Machine-learning estimates, not calculations

At the ML-HSE06 level, the (Mg_Al–V_As) defect complex in zincblende AlAs (remark: shallow levels aren't counted) shows a (0/+2) charge transition level above the VBM of 0.51 eV.
According to ML-predicted HSE06, the (V_In–Li_i) defect complex in zincblende InP (remark: shallow levels aren't counted) has an acceptor ionization energy (-1/0) of 0.28 eV.
According to surrogate HSE06, the (Lu_La–Ti_La) defect complex in rhombohedral perovskite AlLaO3 (remark: shallow levels aren't counted) has a (0/+1) charge transition level above the VBM of 3.23 eV.
According to surrogate HSE06, the (H_i–Li_i) defect complex in C in Fd-3m (remark: shallow levels aren't counted) has a (0/+1) charge transition level above the VBM of 1.86 eV.
At the ML-predicted HSE06 level, the (Be_Al–Li_Al) defect complex in alpha-Al2O3 in R-3c (remark: shallow levels aren't counted) shows a (+1/+2) charge transition level above the VBM of 0.36 eV.
At the ML-HSE06 level, the (F_i–Ni_i) defect complex in monoclinic ZrO2 in P2_1/c (remark: shallow levels aren't counted) shows an acceptor ionization energy (-1/0) of 3.39 eV.
According to ML-predicted HSE06, S on O's site next to interstitial Cl in beta-Ga2O3 in C2/m (remark: shallow levels aren't counted) has a (0/+1) charge transition level above the VBM of 2.88 eV.
According to ML-HSE06, the (Li_Sn–Sn_O) defect complex in rutile SnO2 (remark: shallow levels aren't counted) has an acceptor ionization energy (-1/0) of 2.4 eV.